Machine-learning estimates, not calculations

compound; method; remark; interfacial work of separation [J/m²]
ZrRh3(110) (Pm-3m) on a TiW(110) (Fd-3m) [bcc (110)] substrate; ML-predicted r2SCAN+rVV10; -; 5.33
Al(111)/Si-terminated Mo3Si(110) stack; ML-predicted r2SCAN+rVV10; this method has passed no lab check, and failed one on pairs that react; 2.55
Pnma Ni3B(010) on Fm-3m ZrC(100); ML-predicted r2SCAN+rVV10; -; 3.64
Fm-3m ThO2(110) on Pnma SrZrO3(001); ML-predicted r2SCAN+rVV10; -; 1.39